Machine-learning estimates, not calculations

Formula & Space group & System & Theory & Remark & Result \\
\hline
monoclinic ZrO2 & P21/c & single Ga atom replacing O paired with a single Sc atom replacing Zr at nearest-neighbour distance & ML-HSE06 & shallow levels aren't counted & ε(-1/-2) above the valence band maximum 3.52 eV \\
monoclinic HfO2 & P21/c & complex of a Nb_Hf substitution and Se replacing an O atom & estimated HSE06 & shallow levels aren't counted & location of ε(+7/+5) above the valence band edge 0.53 eV \\
HfZrO4 & Pc & nearest-neighbor pair of a chromium atom at an interstitial site and tungsten substituting for hafnium, an ordered alloy & ML-estimated HSE06 & shallow levels aren't counted & location of ε(+2/+1) above the valence band edge 3.24 eV \\
Si2N2O & Cmc21 & Fe substituting for Si adjacent to a vacancy on the Si sublattice & estimated HSE06 & shallow levels aren't counted & transition level above valence band (+1/0) 0.53 eV \\
α-Al2O3 & - & complex of Ti at a site normally held by Al and the Cu_i defect at nearest-neighbour separation & ML-HSE06 & shallow levels aren't counted & transition level above valence band (+2/+1) 3.56 eV \\
bulk 2H-MoS2 & - & N_S substitution beside barium on the molybdenum site & estimated HSE06 & shallow levels aren't counted & ε(-1/-2) above the valence band maximum 0.97 eV \\
zinc-blende ZnSe & - & first-neighbour pair formed by one K atom in an interstitial position and a single Si atom replacing Zn & surrogate HSE06 & shallow levels aren't counted & +3/+1 ionization level above the VBM 1.52 eV \\
diamond-cubic Ge & - & S at a Ge site paired with Te substituting for Ge & estimated HSE06 & shallow levels aren't counted & +2/0 charge-state transition energy above the VBM 0.65 eV \\
bulk 2H-WS2 & - & Na on W's site next to interstitial C & ML-estimated HSE06 & shallow levels aren't counted & transition level above valence band (0/-1) 0.34 eV \\
bulk hexagonal BN & - & K on the B site next to a B vacancy & estimated HSE06 & shallow levels aren't counted & energy of the -2/-3 transition above the valence band top 4.75 eV \\
w-AlN & - & 1NN complex of the Mo-on-Al substitution with Ga occupying one Al site & surrogate HSE06 & shallow levels aren't counted & thermodynamic charge transition level (-1/-2) from the valence band 5.56 eV \\
α-quartz SiO2 & P3221 & sulfur on the oxygen site paired with a chromium interstitial & ML-HSE06 & shallow levels aren't counted & ε(0/-1) − E_V 7.11 eV \\